ML estimates for known or invented materials (not first-principles results).

We ran ML-HSE06 on Ba2PdSe3F2 (#2) and found that its optical dielectric constant is 6.23.